Calculated results with some random noise added

monoclinic ZrO2 (P21/c), Ga on Zr's site next to N on O's site; approximate HSE06; E_CBM - E(3+/2+): 3.49 eV
2H-MoS2 (P63/mmc), Nb on Mo's site next to a vacancy of Mo; approximate HSE06; E_CBM - E(1-/2-): 0.7 eV
α-aluminum(III) oxide, C-Zn pair (C_O–Zn_Al); approximate HSE06 (remark: C_O–Zn_Al(-2) is lower with its parts further apart); E_CBM - E(1-/2-): 3.24 eV